SnMoO4 [I41md] | ML-DFT-r2SCAN | ħω_p 1.01 eV
SeGa4P4Te [R3m] | ML-r2SCAN+rVV10 | directionally averaged lattice thermal conductivity κ_l at room temperature for a monoisotopic composition (Peierls–Boltzmann equation, r2SCAN) 16.0 W m-1 K-1
CdGe3In4N2Pt8 [R3m] | ML-DFT-HSE06 | predicted band-gap energy 0.00 eV
CaFeAlSi2 [P3m1] | ML-DFT-r2SCAN | predicted band-gap energy 0.00 eV
Al3CaNi2 (1 1 -3) [C2/m] | ML-RPBE | ΔE_S (RPBE) -2.11 eV
amorphous Si57Y32P11 oxide | ML-r2SCAN+rVV10 (remark: a learned potential made the glass) | E_form -3.20 eV atom⁻¹
C12H8MnO4S2 [C2/c] | ML-DFT-HSE06 | predicted band-gap energy 3.14 eV
Y3Zn3Si [Imm2] | ML-DFT-PBEsol | resistivity ρ at 300 K 68 μΩ·cm
amorphous Fe69P18B13 | ML-DFT-r2SCAN (remark: a learned potential made the glass) | density 6.92 g cm⁻³
MgS5SrZn [I41/amd] | ML-r2SCAN and r2SCAN+rVV10 | optical dielectric constant 5.20
CuZn(110)/PbF2(110) (fluorite type) | ML-r2SCAN+rVV10 (remark: this method failed a lab check) | work of separation W_sep 0.48 J/m²
BN(0001) (P63/mmc) grown on CdO(100) (Fm-3m) | ML-r2SCAN+rVV10 (remark: this method failed a lab check) | work of separation W_sep 0.44 J/m²
amorphous GaGeTeSe (atomic ratio Ga:Ge:Te:Se = 4:12:66:18) | ML-r2SCAN+D3 (remark: a learned potential made the glass) | E_form 0.00 eV atom⁻¹
La2Li34Mn12N2O26P4 [P-1] | ML-r2SCAN+rVV10 | bulk modulus B 93 GPa
CoCu2O2S2Sr2 (1 0 1) [I4/mmm], from the bulk band edges | ML-DFT-HSE06 | IP 4.40 eV
Be12Mg3N12Sc2 (0001) [P-31m] | ML-DFT-r2SCAN | surface energy σ 1.22 J/m²
Ir4Ru2Sm3 [C2/m] | ML-DFT-r2SCAN | resistivity ρ at 300 K 84 μΩ·cm
interface of AlAs1−xPx (x = 0.6875) with InxAl1−xAs (x = 0.375), (001) orientation, at the in-plane lattice constant of InP | ML-HSE06+SOC (remark: this method failed a lab check) | hole barrier from AlAs0.3125P0.6875 into In0.375Al0.625As -0.22 eV
interface of La0.5Bi0.5Al0.25Sc0.75O3 with NaSbO3, (001) orientation, at the in-plane lattice constant of KNbO3 | an ML model of a dielectric-dependent hybrid+SOC (remark: this method failed a lab check) | electron barrier from La0.5Bi0.5Al0.25Sc0.75O3 into NaSbO3 -2.29 eV
K2Re3S6 (0 0 1) [C2/c] | ML-r2SCAN+rVV10 | IP 3.66 eV
Bi [R-3m], dilute Mg impurity | ML-r2SCAN+rVV10 | heat of solution with respect to the pure elemental solute 0.38 eV
Cs2NiS4Sc [Fddd] | ML-r2SCAN+rVV10 | electron effective mass m* 6.5 m0
interface of GaAs1−xSbx (x = 0.1875) with InxAl1−xAs (x = 0.8125), (001) orientation, at the in-plane lattice constant of GaP0.125Sb0.875 | ML-HSE06+SOC (remark: this method failed a lab check) | hole barrier from GaAs0.8125Sb0.1875 into In0.8125Al0.1875As 0.45 eV
Nb3In/Si(110), with segregated Zn | ML-r2SCAN with HSE06 band edges (remark: this method failed a lab check) | n-SBH 0.38 eV